Estimates for ideal, clean interfaces

With ML-estimated r2SCAN+rVV10, we obtain for IrSi (101) [Pnma]/WSe<sub>2</sub> (0001) [P6<sub>3</sub>/mmc] (remark: this method failed a lab check: work of separation) a work of separation of 0.4 J/m^2.

With ML-estimated r2SCAN+rVV10, we obtain for Pm-3m YAg(110) on Fm-3m RbH(110) (remark: this method failed a lab check: work of separation) a work of separation of 0.8 J/m^2.